Surrogate-model predictions for real and hypothetical materials

When the Mo5Si3 (110)/Rb2Se (111) contact is calculated with ML-r2SCAN+rVV10 with HSE06 band edges (remark: this method failed a lab check), the barrier height ΦBn is 0.17 eV.
When monoclinic Na2MnSb2S6 in C2/m is calculated with ML-DFT-r2SCAN, the formation enthalpy is -0.74 eV/atom.
We ran ML-r2SCAN, quasi-harmonic to first order on triclinic Ta4Ni3Bi3B9 in P-1 and found that its r²SCAN orientation-averaged coefficient of linear thermal expansion at room temperature is 8.2 ppm/°C.
We ran ML-DFT-r2SCAN on the Ni3Nb–a-Al2O3 interface (remark: a learned potential made the glass; this method failed a lab check) and found that its metal gate effective work function is 4.26 eV.
When amorphous Hf94La6 oxide is calculated with ML-r2SCAN with HSE06's shift (remark: a learned potential made the glass; this method failed a lab check), the estimated Tauc gap is 5.49 eV.
We ran ML-DFT-r2SCAN on a (10-2)-oriented surface of monoclinic CdAs2 in P21/c and found that its surface energy γ is 0.44 J/m2.
When the As (01-12)–1L Bi2Te3 interface is calculated with ML-r2SCAN+rVV10 with HSE06 band edges (remark: this method failed a lab check), the barrier height ΦBn is -0.53 eV.
We ran ML-DFT-r2SCAN on a (201)-oriented surface of tetragonal Sc2VSi2 in P4/mbm and found that its work function Φ is 3.98 eV.
We ran ML-r2SCAN+rVV10 on triclinic CeNdSc2Se6 in P1 and found that its me* is 2.32 m0.
When monoclinic CdTiNb2O8 in P2 is calculated with ML-G0W0 with spin-orbit coupling, the estimated band gap Eg is 4.57 eV.
We ran ML-HSE06 + spin-orbit coupling on the InGaAs (In fraction 0.1875)–In0.25Al0.125Ga0.625As heterointerface on a (001) GaSb substrate (remark: this method failed a lab check) and found that its valence band lineup (In0.1875Ga0.8125As measured from In0.25Al0.125Ga0.625As) is 0.09 eV.
We ran ML-HSE06 + spin-orbit coupling on the GaAsP (P fraction 0.25)–In0.0625Ga0.9375As0.1875P0.8125 heterointerface on a (001) AlAs0.0625P0.9375 substrate (remark: this method failed a lab check) and found that its valence band lineup (GaAs0.75P0.25 measured from In0.0625Ga0.9375As0.1875P0.8125) is 0.37 eV.
When Al0.625Ga0.375As/Al0.6875Ga0.3125As on Ge(110) is calculated with ML-HSE06 + spin-orbit coupling (remark: this method failed a lab check), the valence band lineup (Al0.625Ga0.375As measured from Al0.6875Ga0.3125As) is 0.04 eV.
When hexagonal CaAgBi in P63/mmc is calculated with ML-r2SCAN+rVV10, the bare plasma frequency ωpl is 0.95 eV.
When amorphous Si76Na24 at 2.244 g/cm³ is calculated with ML-r2SCAN+rVV10 (remark: a learned potential made the glass), the Young's modulus E is 70 GPa.
We ran ML-DFT-r2SCAN on the Ag_Ru + Ru_Ag antisite pair in rhombohedral Ag6Ru in R-3m (charge: 0) and found that its defect formation energy E_form of a closely spaced antisite pair is -0.07 eV.
When rhombohedral Sr2AuPd6PtB2 in R-3m is calculated with ML-DFT-r2SCAN, the estimated band gap Eg is 0.00 eV.
We ran ML-r2SCAN+rVV10 on HgCrTeO6 in C2/c and found that its B0 is 105 GPa.
We ran ML-DFT-r2SCAN on F solute in Ti at 650 K and found that its grain boundary segregation free energy is -0.17 eV.
We ran ML-DFT-r2SCAN on monoclinic FeRu3Pd4 in C2/m and found that its bare plasma frequency ωpl is 4.01 eV.
We ran ML-r2SCAN+rVV10 with HSE06 band edges on I41/a ZrGeO4(001) on I222 Ag2BaSnS4(001), fit 2 and found that its valence band lineup (ZrGeO4 measured from Ag2BaSnS4) is -3.51 eV.
When the LaSe (100)/monoclinic HfZrO4 (001) [ferroelectric hafnia (100)] contact is calculated with ML-r2SCAN+rVV10 with HSE06 band edges (remark: this method failed a lab check), the barrier height ΦBn is 0.85 eV.
When Ca0.57Sr0.43O0.362N0.425 glass is calculated with ML-r2SCAN with HSE06's shift (remark: a learned potential made the glass; this method failed a lab check), the estimated Tauc gap is 2.30 eV.
When the In0.3125Ga0.6875As0.375Sb0.625–In0.8125Al0.1875As0.6875P0.3125 heterointerface on a (001) InP substrate is calculated with ML-HSE06 + spin-orbit coupling (remark: this method failed a lab check), the valence band lineup (In0.3125Ga0.6875As0.375Sb0.625 measured from In0.8125Al0.1875As0.6875P0.3125) is 0.83 eV.